Throughout this document, values are a machine-learned model's estimates of what the named functional would produce, not calculations or measurements. Some random noise has been added.

ML-estimated HSE06 pairing energy (isolated neutral defects minus neutral pair, positive if bound) for the nearest-neighbour configuration of Y on the Ga sublattice and the vanadium-on-Ga substitution in Ga2O3 (C2/m): about 0.4 eV.
Turning to a complex of interstitial Pd and Bi at a site normally held by Ga at nearest-neighbour separation in β-Ga2O3, the ML-estimated HSE06 binding energy (drop in energy from two distant neutral defects to one neutral pair) amounts to 0.6 eV.
Question: For Se on the O sublattice and Se occupying one O site side by side in ZrSiO4 (I41/amd) (remark: all defects neutral), what is the binding energy in ML-estimated HSE06? Answer: -0.4 eV.
If ML-estimated HSE06 is used for a single Al interstitial and interstitial Mn in adjacent positions in the hafnon, HfSiO4 lattice, the resulting neutral complex binding energy is -0.3 eV.
The ML-estimated HSE06 number for the defect-pair binding energy (all species neutral, positive for attraction) of the nearest-neighbour pair of a single Bi atom replacing O and the O interstitial in bixbyite Sc2O3 is about 3.3 eV.
The ML-estimated HSE06 result for the binding energy (separated minus paired, all defects neutral) of a single vanadium atom replacing Ce and As at a site normally held by O on neighbouring sites in CeO2 is 5.0 eV.
The neutral-pair binding energy (positive when the pair is more stable than its separate neutral parts) obtained with ML-estimated HSE06 for an extra Mo atom between lattice sites paired with a single Cl interstitial at nearest-neighbour distance in bulk 2H-MoS2 is 1.76 eV.
With ML-estimated HSE06, the pair binding strength (energy by which the neutral pair lies below its separate neutral constituents) for Ag at an interstitial site and a single As atom replacing O in adjacent positions in the Sc2O3 lattice is about 3.5 eV.
Result for GaAs with P substituting for As sitting right next to a single Se atom replacing As, ML-estimated HSE06 level, neutral binding energy (referenced to the two isolated neutral defects, positive if pairing is favoured): 0.3 eV.
Here the pair stabilization energy (energy saved by combining two neutral defects into a neutral complex) for B occupying one Zn site and a single Cu atom replacing Zn side by side in ZnO is given by ML-estimated HSE06 as about 2.50 eV.
As for a pair of adjacent defects in β-Ga2O3 comprising a single Y atom replacing Ga and Zn substituting for Ga, the pair binding strength (energy by which the neutral pair lies below its separate neutral constituents) with ML-estimated HSE06 comes out at about 0.5 eV.
In ML-estimated HSE06, the defect-defect binding energy associated with one P atom in place of a host Sb atom with Te on the Sb sublattice as its nearest neighbour in zinc-blende GaSb (remark: all defects neutral) is about 0.53 eV.
